Estimates, from a fitted model

For each compound: ML-estimated band gap [eV]; ML-estimated Debye temperature Θ_D [K]; ML-estimated highest optical phonon frequency [cm⁻¹]
NaW₂N₆ 1.89, 350, 1100
AlV(WO₄)₂ 1.03, 540, 900
Cd(In₁₅Se₂₃)₂ 1.72, 180, 240
In2Te2S 1.31, 170, 330
Li₂Hg₃S₄ 2.15, 190, 390
I-4 BeAg2GeTe4 1.00, 190, 450
Sb₁₃S₁₇Cl₃ 1.69, 200, 330
Ba3Sn0.5Bi2.5Se8 0.77, 180, 210
Rb₁₉Ti₄Hg₇H₁₉N₄O₁₉ 2.82, 180, 2100
P63cm Eu0.69Sc0.31FeO3 1.91, 470, 700
Ba₂ScAlS₅ 3.16, 300, 500
TlIn(IO₃)₄ 3.98, 200, 800
Ca2LaReO6 0.76, 420, 750
Na3PS3.92O0.08 3.58, 270, 620
MgSb₁.₉Ta₀.₁O₆ 3.98, 600, 820
Ga₀.₀₂CuSb₀.₉₈Se₂ 1.06, 210, 230
RbFeS₂O₈ 2.57, 360, 1300
NaYb(AsS₃)₂ 1.66, 230, 420
Ga₄C₃ 1.57, 520, 750
La5P2S9Cl3 3.15, 260, 480
Sr2GaBiSe5 1.83, 210, 250
Lu₀.₈Tm₀.₂VO₄ 3.68, 410, 910
InClO 4.07, 240, 600
CsNiPO₄ 4.24, 320, 1100
Li₀.₈Ag₀.₂AlSe₂ 3.32, 250, 430
TlNaFeSi₄O₁₀ 3.45, 380, 1100
EuZn₄Cu₃O₁₂ 0.96, 460, 660
CsHgBr₂ 3.15, 91, 170
Sr₀.₅Ba₀.₅Ca₂V₂O₈ 3.42, 420, 920
TiS0.06O1.94 2.95, 680, 820
Ag0.18Na0.82BiZrS4 1.38, 230, 370
CdGeHg2SSe4 1.57, 170, 350